Estimated by a model fitted to DFT

Formula, Theory, Remark, Work of separation W_sep [J m-2]
Cu₂O(110)/ScTaO₄(110) interface, surrogate r²SCAN+rVV10, -, 1.24
TmIn₃(110)/AuZn(100) interface, surrogate r²SCAN+rVV10, -, 2.3
NiAl(110)/TiAl-terminated Ti₃AlC(001), surrogate r²SCAN+rVV10, "this method has passed no lab check, and failed one on pairs that react", 3.03
Ga(010) on KCl(110) (rock salt structure), surrogate r²SCAN+rVV10, this method failed a lab check: a work of adhesion's change between two substrates, 0.37